This document contains no calculations or measurements, only machine-learned estimates of what each named method would give. Some random noise has been added.

The ML-r2SCAN data give the segregation energy for an extra tantalum atom between lattice sites located at the Si(111)/Ti3Ga (relaxed from COD 1523233) boundary (remark: an idealized interface) as about -3.24 eV.
If ML-HSE06 is used for the P_Si-In_Ge associate in zinc blende Si0.5Ge0.5 (long-range-ordered alloy), the resulting complex binding energy (neutral pair from neutral constituents, positive if bound) is 1.98 eV.
For a system consisting of P on Si's site next to interstitial Pd in beta-Si3N4 (P63/m), the ML-HSE06 binding energy (positive if they attract) (between neutral defects) is about 2.00 eV.
Method: ML-r2SCAN; property: interfacial segregation energy (energy at the preferred interface site, taking the semiconductor interior as zero); structure: the beryllium-on-Si substitution at the buried interface of VPt (relaxed from COD 1538690)-covered SiGe(110) (remark: an idealized interface); value: -1.03 eV.
The binding energy (positive if they attract) (between neutral defects) for Ge on In's site next to interstitial Zn in zinc-blende InP (F-43m), according to ML-HSE06, is 0.3 eV.
For a system consisting of a vacancy of Ge next to La on Si's site in zinc-blende SiGe (F-43m, an ordered alloy), the ML-HSE06 pairing energy (neutral defects, positive = bound) is 3.01 eV.
Property: relaxed work of separation; system: the Cu(111)/HfSiO4(100) interface with 2.6 fluorine atoms per square nanometre (remark: not checked against measurements); ML-r2SCAN value: 0.74 J/m².
For interstitial Sc next to interstitial W in zinc-blende GaSb (F-43m), the association energy (neutral defects, positive means attraction) expected from ML-HSE06 is 0.4 eV.
Result for an extra oxygen atom between lattice sites trapped by a vacancy decorated with two S on adjacent substitutional sites in diamond cubic Si (Fd-3m), ML-HSE06 level, interstitial detachment energy (cost of moving the added interstitial far from the cluster, all species neutral): about 2.3 eV.
If ML-HSE06 is used for Bi_Cu–N_O in cuprite (Cu2O), the resulting binding energy of the complex (neutral defects, positive = bound) is about 1.8 eV.
We consider In(101) on YF3(111) with 8.4e14 boron atoms per square centimetre where the two meet (remark: not checked against measurements), for which the ML-r2SCAN relaxed adhesion energy (work per area to split the interface, minimized over which surface keeps the impurity) is 0.21 J/m².
